Estimates, from a fitted model

# ML-estimated band gap [electron-volts]; ML-estimated Debye θ [K]; ML-estimated highest optical phonon frequency [cm-1]; ML-estimated ε_∞
Zn2FeSbO6: 2.37, 525, 716, 4.58
GdCuSCl3: 2.60, 212, 391, 4.44
Tl1.72Cd0.28Mn2O7: 1.73, 373, 702, 7.0
Tl2SnTe0.1Se1.9S6: 1.74, 163, 397, 6.9
SrLiTaO4: 4.63, 430, 815, 3.89
V2PtO7: 1.56, 351, 921, 5.7
CsGaO2: 4.92, 292, 734, 3.13
Mn0.7Fe0.3H2: 2.33, 535, 1800, 6.0
MgH(ReO4)3: 3.95, 254, 1521, 3.30
cesium tetrafluoroberyllate: 9.55, 191, 725, 2.04
SmYbO3: 4.20, 395, 608, 4.00
Ba0.98Rb0.02Pd2Se4: 1.04, 186, 255, 10.1
KSr9H8Br9N6: 3.80, 207, 2049, 3.18
Cu2Zn0.49Cd0.51SnS4: 1.39, 286, 358, 7.4
Cu2ZnSn0.51Si0.49Se4: 1.40, 256, 400, 8.0
Na4Ca2Mg2SiGe2: 0.65, 344, 301, 14.0
BaAgB5O9 (P21/c, #14): 3.45, 361, 1643, 2.74
Ca2NF0.99Cl0.01: 2.99, 503, 515, 3.74
K2Rb2Te4W: 1.34, 116, 232, 4.70
K10Mg4Ge4S17: 3.33, 246, 446, 3.71
Sr3Ta2ZnO9 (P-3m1): 4.45, 364, 846, 4.14
Co0.65Ni0.35TiO3: 2.22, 569, 730, 5.0
GaP0.92Si0.08: 2.04, 427, 443, 9.6
Bi2Se2.09Te0.91 (R-3m, #166): 0.24, 176, 161, 25.9